Output of a DFT surrogate (not first-principles results):

crystal  space group  system  method  remark  result
P2O5  C2/m  O migration by the vacancy mechanism, charge: -2, path: the easiest  ML-HSE06 on a learned potential's paths  -  diffusion barrier 0.8 eV
MgCdZnP2  P2_1/m  -  ML-HSE06 hybrid DFT  -  estimated band-gap energy 1.3 eV
C15 MgCu2(100)/tetragonal BaNb4O6(001) interface  -  -  ML-r²SCAN+rVV10  this method failed a lab check  interface separation energy 1.6 J m-2
a-Sb39Se61  -  -  ML-r²SCAN+rVV10  a learned potential made the glass  Young's modulus (Y) 19 GPa
PtGa2 deposited on InGaAs2(001)  -  -  ML-r2SCAN meta-GGA  -  specific interfacial energy 0.9 J m-2
PbFCl-type BaHCl(001)/cubic CoCr2O4(100) junction  -  -  ML-r²SCAN+rVV10 with HSE06 band edges  -  barrier height for holes going from BaHCl to CoCr2O4 -0.1 eV
C13H13N3O  Pc  -  ML-HSE06 hybrid DFT  -  estimated band-gap energy 3.7 eV
MgH2  P4_2/mnm  -  ML-HSE06 hybrid DFT  -  enthalpy of formation -0.2 eV atom⁻¹
a-Ta2O5-TiO2-WO3 (33.3 mol% Ta2O5 and 32 mol% WO3, balance TiO2)  -  -  ML-r²SCAN+rVV10  a learned potential made the glass  formation energy -2.9 eV atom⁻¹
MnCo3B2  C2/m  -  ML-r²SCAN, quasi-harmonic to first order  -  r2SCAN-calculated average linear thermal expansivity at T = 300 K 10 ppm/°C
YTeCl  Pmmn  -  ML-HSE06 hybrid DFT  -  estimated band-gap energy 2.0 eV
BaRhNbO6(001) slab  C2  -  ML-r2SCAN meta-GGA  -  surface energy per unit area 0.7 J m-2